ML estimates for possibly hypothetical materials (not first-principles results):

[ML-r2SCAN] Sb-doped Ni at 900 K: free energy of solute segregation to grain boundaries = -0.7 eV
[ML-r2SCAN] In-doped Cu at 450 K: free energy of solute segregation to grain boundaries = -0.6 eV
[ML-r2SCAN] H-doped Ag at 850 K: free energy of solute segregation to grain boundaries = 0.0 eV
[ML-r2SCAN] Bi in Co at 850 K: free energy of solute segregation to grain boundaries = -1.0 eV
[ML-r2SCAN] C-doped Co at 500 K: free energy of solute segregation to grain boundaries = -0.7 eV
[ML-r2SCAN] Ga-doped Cu at 650 K: free energy of solute segregation to grain boundaries = -0.2 eV
[ML-r2SCAN] Te-doped Ru at 900 K: free energy of solute segregation to grain boundaries = -1.0 eV
[ML-r2SCAN] Cr in W at 800 K: free energy of solute segregation to grain boundaries = -0.6 eV
[ML-r2SCAN] As-doped Pt at 500 K: free energy of solute segregation to grain boundaries = -0.7 eV
[ML-r2SCAN] Cd-doped Ta at 400 K: free energy of solute segregation to grain boundaries = -0.4 eV
[ML-r2SCAN] Zn-doped Pt at 600 K: free energy of solute segregation to grain boundaries = 0.0 eV
[ML-r2SCAN] In-doped Ag at 600 K: free energy of solute segregation to grain boundaries = -0.1 eV
[ML-r2SCAN] As in hcp Co at 450 K: free energy of solute segregation to grain boundaries = -0.5 eV
[ML-r2SCAN] K in Ir at 550 K: free energy of solute segregation to grain boundaries = -2.1 eV
[ML-r2SCAN] K-doped Ag at 800 K: free energy of solute segregation to grain boundaries = -0.8 eV
[ML-r2SCAN] Mn-doped Ti at 550 K: free energy of solute segregation to grain boundaries = -0.2 eV